The numbers that follow are not calculations or measurements: all are machine-learned estimates of what the specified method would give. Some random noise has been added.

Using ML-estimated r2SCAN, we find that the interfacial segregation energy (energy at the preferred interface site, taking the semiconductor interior as zero) for the Sn-on-Si substitution at an interface site in the ScTaO₄/Si(001) stack (remark: an idealized interface; a learned potential made the glass) is about -0.3 eV.
Our ML-estimated r2SCAN estimate of the segregation energy (minimum dopant energy over interface sites minus its energy within the semiconductor) for a single Ta interstitial at the interface of Si(001) with an overlayer of SiO₂ (remark: an idealized interface; a learned potential made the glass) is 0.00 eV.
Within the ML-estimated r2SCAN approximation, the segregation energy (best interface site versus semiconductor bulk, negative values favour pile-up) for substitutional Ga at the interface between Nb₃In and Si(111) (remark: an idealized interface) takes the value about -1.0 eV.
System: N on a host lattice site sitting between the Ag film and the Ge(001) surface (remark: an idealized interface); functional: ML-estimated r2SCAN; dopant segregation energy (positive if the dopant prefers the semiconductor interior to every interface site): -1.0 eV.
The segregation energy (energy change on moving the dopant from inside the semiconductor to its most stable interface site) obtained with ML-estimated r2SCAN for an interface between Ga₂O₃ and Si(001) containing Ta at an interstitial site (remark: an idealized interface; a learned potential made the glass) is about 0.0 eV.
The ML-estimated r2SCAN number for the solute segregation energy (energy with the dopant at its preferred interface site less that with it in the semiconductor) of the Si-on-Ge substitution at the La₂O₃/Ge(001) interface (remark: an idealized interface; a learned potential made the glass) is -2.39 eV.
The ML-estimated r2SCAN result for the dopant segregation energy (positive if the dopant prefers the semiconductor interior to every interface site) of vanadium at an interstitial site at the plane of contact between Hf (hcp) and Ge(001) (remark: an idealized interface) is -3.0 eV.
The interfacial segregation energy obtained with ML-estimated r2SCAN for Sb substituting for Si at the buried interface of NbPt₂ (relaxed from COD 1523673)-covered Si(111) (remark: an idealized interface) is about -1.0 eV.
Turning to ZrSi₂ on Ge(110) with an extra Mn atom between lattice sites at the interface (remark: an idealized interface), the ML-estimated r2SCAN segregation energy amounts to -4.7 eV.
Modelling interstitial B at the plane of contact between Y and Si(111) (remark: an idealized interface) with ML-estimated r2SCAN, one finds that the bulk-to-interface segregation energy is -4.6 eV.
The segregation energy per dopant atom for a single Ni interstitial at an interface site in the NbB/Si(001) stack (remark: an idealized interface), according to ML-estimated r2SCAN, is -1.3 eV.
ML-estimated r2SCAN predicts the best-site segregation energy (interface minus semiconductor interior) for one N atom in place of a host Si atom at the interface of Si(001) with an overlayer of Sn₀.₆Zn₀.₄O₁.₆ (remark: an idealized interface; a learned potential made the glass) to be -1.17 eV.
Q: What is the ML-estimated r2SCAN interfacial segregation energy (energy at the preferred interface site, taking the semiconductor interior as zero) for the Se-on-Ge substitution at the interface of Ge(001) with an overlayer of MoNi₄ (remark: an idealized interface)? A: -1.9 eV.
Turning to one Ag atom in an interstitial position at the buried interface of Re-covered Si(110) (remark: an idealized interface), the ML-estimated r2SCAN dopant segregation energy (best interface site relative to the semiconductor interior, negative if the interface is preferred) amounts to -1.4 eV.
